crystal & functional & remark & electron barrier [eV] \\
\hline
Bi(01$\bar{1}$2)/1L InSe contact & ML-r²SCAN+rVV10 with HSE06 band edges & this method failed a lab check & 0.2 \\
Ti$_3$C$_2$Cl$_2$/1L MoSe$_2$ contact & ML-r²SCAN+rVV10 with HSE06 band edges & this method failed a lab check & 0.8 \\
monolayer ZrS2 on Bi(01-12) & ML-r²SCAN+rVV10 with HSE06 band edges & this method failed a lab check & 0.3 \\
monolayer Bi2Se3 on Al(111) & ML-r²SCAN+rVV10 with HSE06 band edges & this method failed a lab check & -0.9 \\
monolayer PtS2 on Au(111) & ML-r²SCAN+rVV10 with HSE06 band edges & this method failed a lab check & 0.9 \\
Ga(010)/1L MoSi$_2$N$_4$ contact & ML-r²SCAN+rVV10 with HSE06 band edges & this method failed a lab check & 0.8 \\
WSi$_2$(110)/1L Bi$_2$Se$_3$ contact & ML-r²SCAN+rVV10 with HSE06 band edges & this method failed a lab check & -0.7 \\
Ir(111)/1L WS$_2$ contact & ML-r²SCAN+rVV10 with HSE06 band edges & this method failed a lab check & 0.9 \\
Sn(100)/1L SnSe$_2$ contact & ML-r²SCAN+rVV10 with HSE06 band edges & this method failed a lab check & 0.1 \\
monolayer BiOBr on Bi(01-12) & ML-r²SCAN+rVV10 with HSE06 band edges & this method failed a lab check & -0.3 \\
Hf(10$\bar{1}$0)/1L WSSe (Se side down) contact & ML-r²SCAN+rVV10 with HSE06 band edges & this method failed a lab check & 0.8 \\
HfTe$_2$/1L HfS$_2$ contact & ML-r²SCAN+rVV10 with HSE06 band edges & this method failed a lab check & 0.3 \\
Pt(110)/1L HfSe$_2$ contact & ML-r²SCAN+rVV10 with HSE06 band edges & this method failed a lab check & 0.4 \\
Ni(111)/1L SnS$_2$ contact & ML-r²SCAN+rVV10 with HSE06 band edges & this method failed a lab check & 0.3 \\
Mg(10$\bar{1}$0)/1L SnO contact & ML-r²SCAN+rVV10 with HSE06 band edges & this method failed a lab check & 1.5 \\
Pb(111)/1L WSi$_2$N$_4$ contact & ML-r²SCAN+rVV10 with HSE06 band edges & this method failed a lab check & 0.6 \\
Ni(111)/1L BiOCl contact & ML-r²SCAN+rVV10 with HSE06 band edges & this method failed a lab check & -0.3 \\
Pd(110)/1L BiOCl contact & ML-r²SCAN+rVV10 with HSE06 band edges & this method failed a lab check & 0.0 \\
HfTe$_2$/1L GaTe contact & ML-r²SCAN+rVV10 with HSE06 band edges & this method failed a lab check & 1.3 \\
monolayer PtS2 on 1T-TaS2 & ML-r²SCAN+rVV10 with HSE06 band edges & this method failed a lab check & 1.0 \\
Pd(110)/1L arsenene contact & ML-r²SCAN+rVV10 with HSE06 band edges & this method failed a lab check & 1.0 \\
TiS$_2$/1L WSSe (Se side down) contact & ML-r²SCAN+rVV10 with HSE06 band edges & this method failed a lab check & 2.0 \\
Cu(110)/1L MoS$_2$ contact & ML-r²SCAN+rVV10 with HSE06 band edges & this method failed a lab check & 0.5 \\
Os(10$\bar{1}$0)/1L phosphorene contact & ML-r²SCAN+rVV10 with HSE06 band edges & this method failed a lab check & 0.6 \\
TiC(100)/1L GaSe contact & ML-r²SCAN+rVV10 with HSE06 band edges & this method failed a lab check & 1.0 \\
IrTe$_2$/1L SnO contact & ML-r²SCAN+rVV10 with HSE06 band edges & this method failed a lab check & 2.3 \\
TaN(110)/1L SnS$_2$ contact & ML-r²SCAN+rVV10 with HSE06 band edges & this method failed a lab check & 0.6 \\
Co(0001)/1L h-BN contact & ML-r²SCAN+rVV10 with HSE06 band edges & this method failed a lab check & 2.1 \\
Zn(0001)/1L MoTe$_2$ contact & ML-r²SCAN+rVV10 with HSE06 band edges & this method failed a lab check & 0.5 \\
Sc(10$\bar{1}$0)/1L PtSe$_2$ contact & ML-r²SCAN+rVV10 with HSE06 band edges & this method failed a lab check & 1.6 \\
Ag(110)/1L MoSe$_2$ contact & ML-r²SCAN+rVV10 with HSE06 band edges & this method failed a lab check & 0.4 \\
VSe$_2$/1L SnSe contact & ML-r²SCAN+rVV10 with HSE06 band edges & this method failed a lab check & 1.5 \\